Estimated by a model fitted to DFT

crystalline InGaZnO4, with Ga and Zn ordered in rows, Al on In's site next to P on O's site by surrogate HSE06 (remark: shallow levels aren't counted) → 0/-1 thermodynamic level below the CBM 0.76 eV
wurtzite AlN, complex of aluminum replacing a nitrogen atom and a carbon atom occupying a nitrogen site by ML-HSE06 (remark: shallow levels aren't counted) → CBM-referenced depth of ε(+4/+3) 5.31 eV
2H-MoS2 in P63/mmc, nearest-neighbor pair of a vacancy on the molybdenum site and silicon substituting for molybdenum by ML-predicted HSE06 (remark: shallow levels aren't counted) → -2/-3 level below the conduction band minimum 0.19 eV
Si-I, complex of Ag substituting for Si and a N atom occupying a Si site by estimated HSE06 (remark: shallow levels aren't counted) → energy of the +1/0 transition below the conduction band bottom 0.95 eV